Machine-learning estimates, not calculations

estimated r²SCAN+rVV10 run on MgPd(111) [Pm3̄m] on SnSb₂Te₄(0001) [R3̄m] (remark: this method failed a lab check: work of separation) finished: work of separation = 1.6 J/m²
estimated r²SCAN+rVV10 run on La(001) on Y2Si2O7(110) (thortveitite structure) (remark: this method failed a lab check: a work of adhesion's change between two substrates) finished: work of separation = 1.2 J/m²
estimated r²SCAN+rVV10 run on R32 Ni3Se2(01-12) on F-43m InP(110) (remark: this method failed a lab check: work of separation) finished: work of separation = 1.4 J/m²
estimated r²SCAN+rVV10 run on MgTe₂O₅(001) [Pbcn] on ZrO₂(001) [P4₂/nmc] finished: work of separation = 0.4 J/m²